# Estimates from a network trained on simulations for materials that may not exist (not first-principles results)

With ML-DFT-r2SCAN, we obtain for the (11-22) surface of LaPt4Sc6 [P-6m2] a surface energy of 1.28 J/m2.

Calculations on the (0001) surface of Sr2LaAu6 [P6/mmm] with ML-DFT-r2SCAN yield a surface energy of 0.78 J/m2.